Surrogate-model predictions

monoclinic Pt3Si(11-1)/orthorhombic BaSiO3(001) stack by ML-r²SCAN+rVV10 (remark: this method failed a lab check: work of separation) → work of separation W_sep 1.35 J m-2
Ti(0001)/Al2O3(0001) (corundum type) by ML-r²SCAN+rVV10 (remark: this method failed a lab check: a work of adhesion's change between two substrates) → work of separation W_sep 2.1 J m-2
P-62m Pd2Ge(10-10) on Fm-3m Au(111) by ML-r²SCAN+rVV10 → work of separation W_sep 2.44 J m-2
Hf(0001) on Ta3N5(011) (pseudobrookite structure) by ML-r²SCAN+rVV10 (remark: this method failed its lab check) → work of separation W_sep 3.42 J m-2
Fm-3m YP(100) on Cmc21 Ca3Ti2O7(100) by ML-r²SCAN+rVV10 (remark: this method failed a lab check: work of separation) → work of separation W_sep 1.8 J m-2
tetragonal Pa(110)/orthorhombic Ga(001) stack by ML-r²SCAN+rVV10 → work of separation W_sep 2.79 J m-2
cubic AuZn(100)/rhombohedral BaTiF6(11-20) stack by ML-r²SCAN+rVV10 (remark: this method failed a lab check: work of separation) → work of separation W_sep 0.46 J m-2
orthorhombic CaNb2O4(100)/tetragonal Ba2CaWO6(110) stack by ML-r²SCAN+rVV10 → work of separation W_sep 1.49 J m-2
cubic Au(111)/cubic PdGa(100) stack by ML-r²SCAN+rVV10 → work of separation W_sep 2.16 J m-2
rhombohedral PtCoO2(0001)/tetragonal TiAlN2(001) [rock salt (100)] stack by ML-r²SCAN+rVV10 → work of separation W_sep 5.11 J m-2
cubic Ar(100)/cubic ZnTe(110) stack by ML-r²SCAN+rVV10 → work of separation W_sep 0.13 J m-2
trigonal Ta2N(11-2-1)/tetragonal NbBO4(110) stack by ML-r²SCAN+rVV10 (remark: this method failed a lab check: work of separation) → work of separation W_sep 2.42 J m-2
cubic Mo(110)/hexagonal Zr(0001) stack by ML-r²SCAN+rVV10 → work of separation W_sep 4.47 J m-2
orthorhombic Cs2P3(111)/cubic GaN(110) stack by ML-r²SCAN+rVV10 → work of separation W_sep 0.52 J m-2
hexagonal Ta2GaC(0001)/cubic Pd13Te3(111) stack by ML-r²SCAN+rVV10 → work of separation W_sep 4.35 J m-2
cubic Cr(100)/hexagonal Ti3SiC2(0001) stack by ML-r²SCAN+rVV10 → work of separation W_sep 4.67 J m-2
I4/mcm Fe2B(211) on Fm-3m TbAs(100) by ML-r²SCAN+rVV10 → work of separation W_sep 2.08 J m-2
K(110)/Sr-terminated cubic perovskite-structured SrMoO3(001) by ML-r²SCAN+rVV10 (remark: this method has passed no lab check, and failed one on pairs that react) → work of separation W_sep 0.37 J m-2
tetragonal CoPt(001)/trigonal PbSb2O6(11-20) stack by ML-r²SCAN+rVV10 (remark: this method failed a lab check: work of separation) → work of separation W_sep 2.47 J m-2
tetragonal Mn2Au(103)/rhombohedral BaTiO3(11-20) stack by ML-r²SCAN+rVV10 (remark: this method failed a lab check: work of separation) → work of separation W_sep 1.43 J m-2
orthorhombic Ru5Si3(110)/cubic PrMg(110) stack by ML-r²SCAN+rVV10 → work of separation W_sep 3.64 J m-2
orthorhombic ScGe(010)/orthorhombic CoB(210) stack by ML-r²SCAN+rVV10 → work of separation W_sep 3.1 J m-2
cubic Cs(110)/orthorhombic ZrPtGe(001) stack by ML-r²SCAN+rVV10 → work of separation W_sep 1.07 J m-2
tetragonal Ta2Ni(211)/trigonal Er2O2Se(0001) stack by ML-r²SCAN+rVV10 (remark: this method failed a lab check: work of separation) → work of separation W_sep 2.52 J m-2